Surrogate-model predictions

4H-SiC, Ba_Si substitution beside Al in place of one Si atom; ML-predicted HSE06 (remark: shallow levels aren't counted); (+1/0) level measured from the valence band maximum 0.49 eV
monoclinic HfO2, nearest-neighbor pair of interstitial Mn and Zr substituting for Hf; ML-predicted HSE06 (remark: shallow levels aren't counted); E(+2/+1) − E_VBM 2.74 eV
HfZrO4 (Pc), nearest-neighbor pair of an extra, interstitial O atom and Sr at a Hf site, an ordered alloy; ML-predicted HSE06 (remark: shallow levels aren't counted); (+2/0) level measured from the valence band maximum 0.87 eV
monoclinic ZrO2 (P21/c), Mg_Zr-W_Zr pair; estimated HSE06 (remark: shallow levels aren't counted); transition level above valence band (+2/0) 0.98 eV
hexagonal La2O3 (P-3m1), nearest-neighbour configuration of As occupying one La site and the C-on-O substitution; surrogate HSE06 (remark: shallow levels aren't counted); thermodynamic +4/+2 level above the valence band 2.69 eV
zinc-blende GaAs, complex of a Se_As substitution and a W_Ga substitution; ML-predicted HSE06 (remark: shallow levels aren't counted); +1/0 ionization level above the VBM 0.88 eV
wurtzite ZnO, Ba_Zn-V_Zn complex; ML-HSE06 (remark: shallow levels aren't counted); E(-1/-2) − E_VBM 1.31 eV
HfSiO4 (I41/amd), Hf on the Si site next to Mo in place of one Si atom; ML-HSE06 (remark: shallow levels aren't counted); location of ε(-1/-2) above the valence band edge 6.33 eV
α-Al2O3, Cl_O substitution paired with a Cu_Al substitution; estimated HSE06 (remark: shallow levels aren't counted); (+2/+1) level measured from the valence band maximum 0.28 eV
alpha-quartz SiO2, one N atom in place of a host O atom immediately neighbouring the Sc-on-Si substitution; ML-estimated HSE06 (remark: shallow levels aren't counted); 0/-1 charge-state transition energy above the VBM 3.2 eV
zinc-blende GaSb, substitutional Sb on the Ga site paired with Fe occupying one Ga site at nearest-neighbour distance; ML-HSE06 (remark: shallow levels aren't counted); position of the +1/0 level above the VBM 0.56 eV
bulk 2H-MoS2, interstitial C adjacent to substitutional Ag on the Mo site; estimated HSE06 (remark: shallow levels aren't counted); 0/-1 thermodynamic level (from VBM) 0.62 eV
bixbyite In2O3 (Ia-3), Zn substituting for In and the Mn_i defect side by side; ML-predicted HSE06 (remark: shallow levels aren't counted); position of the +2/+1 level above the VBM 1.9 eV
diamond-cubic Ge (Fd-3m), P at a site normally held by Ge and the Co interstitial side by side; estimated HSE06 (remark: shallow levels aren't counted); transition level above valence band (+2/0) 0.62 eV
zinc-blende InP, Fe_In-N_i complex; surrogate HSE06 (remark: shallow levels aren't counted); transition level above valence band (+1/0) 0.15 eV
diamond, Zn_C-H_i complex; ML-estimated HSE06 (remark: shallow levels aren't counted); +1/0 charge-state transition energy above the VBM 0.71 eV
β-Si3N4 (P63/m), Lu_Si substitution next to Re on the Si site; ML-HSE06 (remark: shallow levels aren't counted); thermodynamic charge transition level (0/-1) from the valence band 3.42 eV
bixbyite Sc2O3, first-neighbour pair formed by Re at a site normally held by Sc and the Ni-on-Sc substitution; surrogate HSE06 (remark: shallow levels aren't counted); thermodynamic charge transition level (+4/+3) from the valence band 0.08 eV
wurtzite GaN, Na on Ga's site next to interstitial C; ML-estimated HSE06 (remark: shallow levels aren't counted); transition level above valence band (+1/0) 0.47 eV
silicon, magnesium on the silicon site beside bismuth in place of one silicon atom; ML-HSE06 (remark: shallow levels aren't counted); E(+1/0) − E_VBM 0.22 eV
MgO, substitutional Re impurity at the Mg site neighboring a vanadium interstitial; surrogate HSE06 hybrid DFT (remark: shallow levels aren't counted); trap level Et − Ev (0/+) 5.09 eV
α-quartz GeO2 (P3121), Sc_Ge-Zn_Ge complex; surrogate HSE06 (remark: shallow levels aren't counted); thermodynamic charge transition level (-2/-3) from the valence band 3.92 eV
sinoite (Si2N2O), Ni on Si's site next to Y on Si's site; estimated HSE06 (remark: shallow levels aren't counted); -2/-3 charge-state transition energy above the VBM 3.76 eV
zinc-blende AlAs (F-43m), Ge on Al's site next to a vacancy of As; estimated HSE06 (remark: shallow levels aren't counted); +2/0 charge-state transition energy above the VBM 0.91 eV
rhombohedral LaAlO3, Mg on Al's site next to Ti on Al's site; ML-HSE06 (remark: shallow levels aren't counted); ε(+1/0) referenced to the valence band edge 0.19 eV
InGaZnO4 (P2/m), Mg_Zn substitutional defect and a single Ag atom replacing In on neighbouring sites, an ordered alloy; ML-HSE06 (remark: shallow levels aren't counted); transition level for -1/-2 relative to the VBM 1.4 eV
antiferrodistortive SrTiO3, nearest-neighbour pair of the Ba_Sr substitutional defect and Zr occupying one Sr site; ML-HSE06 (remark: shallow levels aren't counted); position of the +2/+1 level above the VBM 3.23 eV
bulk hexagonal BN, beryllium atom occupying a boron site next to titanium substituting for boron; surrogate HSE06 (remark: shallow levels aren't counted); E(-1/-2) − E_VBM 5.39 eV